Estimates, from a fitted model

For each compound: ML-estimated band gap [eV]; ML-estimated formation enthalpy [eV/atom]; ML-estimated bulk modulus [GPa]; ML-estimated shear modulus [GPa]
Na3Ga6BrO10: 4.23 -2.2 73 30.3
Na0.2Li0.8F: 12.05 -3.2 59 40.9
MnAl2Si2Hg8S16: 2.11 -0.63 49 18.4
Mg0.68Cd0.32CO3: 5.77 -2.0 110 49.3
Pd0.15Ba0.85MgAsF: 1.47 -2.2 52 33.3
Ca(YS2)2: 2.97 -2.4 69 31.1
tetragonal Cd12Ge15.98Si1.02B8O58 (P-4): 4.39 -2.0 130 49.7
CoNi9Sb2N6O30: 2.79 -1.0 90 39.9
Gd1.98Eu0.02O2S: 4.63 -3.6 120 64
SrCdSO: 2.76 -1.9 65 28.9
Ba0.15Sr2.85Sc2Cu2S2O5: 3.12 -2.7 100 48.2
KSmCdSe3: 2.43 -1.5 29 16.2
Cs2P2PdSe5.2S0.8: 1.69 -0.72 15 7.2
CuHgAsS3: 1.54 -0.24 45 19.2
Na2HgGe2Se6: 2.19 -0.59 23 10.6
NaIn2CuSe4: 1.31 -0.71 39 13.2